These calculated values have been blurred a little, so none is exact

approximate HSE06 run on β-Ga2O3, first-neighbour pair formed by the Sn_Ga substitutional defect and substitutional F on the O site finished: energy of the +2/0 transition below the conduction band bottom = 0.4 eV